Estimates, from a fitted model

Columns: ML-estimated volume per atom [Å³]; ML-estimated Debye temperature [kelvins]; ML-estimated Young's modulus [GPa]
Ge$_3$Fe$_3$Cl$_2$: 16.78, 290, 86
Na$_3$BePRuO$_7$: 11.33, 480, 100
LiMnNB$_3$: 8.44, 800, 267
KH6ClO5: 11.14, 300, 21.2
V(SeO$_3$)F: 12.98, 350, 73
CsF$_4$H$_4$Rh: 13.65, 200, 22.1
Sr$_2$Mn(CO$_4$)$_2$·2H$_2$O: 10.51, 380, 66
LaSbO4: 14.29, 380, 128
V2Hg2Se2O11 (P-1): 13.85, 260, 59
Ba$_3$Ti$_6$(NO$_6$)$_2$: 13.18, 460, 167
YMnH$_3$SO$_7$: 10.58, 420, 74
BaSc$_2$Ge$_2$O$_8$: 13.78, 440, 127
IrSeO$_5$: 13.32, 300, 78
Sc$_2$Te$_2$Mo$_2$O$_{13}$: 13.57, 330, 80
RhCo6Ge6 (P6/mmm): 13.08, 420, 225
Cd11SeS2O11: 15.93, 270, 79
Fe2As3H3O9: 12.18, 330, 56
Sr$_3$In$_2$(VO$_4$)$_4$: 13.92, 370, 95
Pr$_2$Zn$_5$Bi: 21.6, 260, 101
K$_2$FeNiF$_7$: 14.04, 400, 79
Sr3AlO: 27.6, 260, 60
Rb$_2$CdI$_4$: 45.6, 99, 12.4
CaNdS₂Cl: 24.3, 290, 73
SnI$_2$O$_6$H$_2$: 14.35, 220, 41.8
Ba5Ca2(BO3)4F2: 14.60, 350, 88
Y$_4$BBr$_{5.4}$Pt$_{0.6}$: 27.1, 200, 43.8
C$_4$SeI$_4$: 27.8, 130, 13.5
Ag$_4$MgTe$_3$O$_{12}$: 13.08, 320, 101
VFeCoO4: 10.97, 440, 125
Na2C4O2Br2H2S: 16.30, 220, 19.1
Bi$_{1.8}$Au$_{0.2}$Mo$_2$O$_9$: 14.21, 280, 73
Ti$_3$Ni$_2$N: 12.39, 480, 245